formula  space group  case  functional  remark  result
In0.0625Al0.9375N/GaN on In0.1875Al0.8125N(0001)  -  -  ML-HSE06+SOC  this method failed a lab check  Ec(GaN) - Ec(In0.0625Al0.9375N) -0.98 eV
WAlGe3O8  P-1, triclinic  -  ML-r²SCAN  -  high-frequency relative permittivity 4.13
ZnSiO3(110) with a cubic ZnS(110) overlayer  -  -  ML-r²SCAN+rVV10 with HSE06 band edges  -  Ev(ZnS) - Ev(ZnSiO3) 1.98 eV
amorphous Ga–As–S (21 at.% Ga, 28 at.% As and 51 at.% S)  -  -  ML-r²SCAN+D3  a learned potential made the glass  estimated E_gap (excl. tail states) 1.80 eV
Fr2ZnF6  Fm-3m, cubic  -  ML-r²SCAN  -  hole effective mass mh* 15.3 m_0
Ba3Ta9Tl6Ag2Pd28  P-42m, tetragonal  -  ML-r²SCAN  -  Drude plasma frequency 2.55 eV
amorphous Lu38Ni37Hf25 oxide  -  -  ML-r²SCAN+rVV10  a learned potential made the glass  mass density ρm 8.64 g/cm^3
Mg3ZnO4  P4/mmm, tetragonal  N substitutional on O  ML-HSE  further charges may be stable  trap level Et − Ev (1-/0) 1.32 eV
SrLaMnAlO6  P2_1/c, monoclinic  -  ML-r²SCAN  -  shear modulus μ 114 GPa
P42/mnm MgF2(110) on P-421m BaS3(100)  -  -  ML-r²SCAN+rVV10  this method failed a lab check  W_sep 0.59 J m-2
I4/m Ti4O5(101) on P63/mmc InSe(0001)  -  -  ML-r²SCAN+rVV10 with HSE06 band edges  this method failed a lab check  electron Schottky barrier 0.72 eV
Ca3Ti2O7(110) with a KI(100) overlayer  -  -  ML-r²SCAN+rVV10 with HSE06 band edges  -  Ev(KI) - Ev(Ca3Ti2O7) 0.65 eV